Surrogate-model predictions

[surrogate r²SCAN+rVV10] cubic ScAl3(100) deposited on cubic ZnSe(100) (remark: this method failed a lab check: work of separation): ideal work of separation = 1.36 J m-2
[surrogate r²SCAN+rVV10] Fm-3m ThP(100) on Fm-3m CoSi2(110): ideal work of separation = 2.22 J m-2
[surrogate r²SCAN+rVV10] cubic MgAg(111) deposited on cubic NdCd(111): ideal work of separation = 1.93 J m-2
[surrogate r²SCAN+rVV10] SiC(100) [F-43m] deposited on trigonal CuScS2(11-20): ideal work of separation = 2.8 J m-2
[surrogate r²SCAN+rVV10] cubic TmN(100) deposited on cubic KF(100): ideal work of separation = 0.33 J m-2
[surrogate r²SCAN+rVV10] rhombohedral B13C2(0001) deposited on hexagonal Hf3Al3C5(0001): ideal work of separation = 3.19 J m-2
[surrogate r²SCAN+rVV10] orthorhombic CaCl2(100) deposited on trigonal SrZn2As2(10-11): ideal work of separation = 0.33 J m-2
[surrogate r²SCAN+rVV10] tetragonal MoSi2(001) deposited on cubic ErMg(111): ideal work of separation = 3.33 J m-2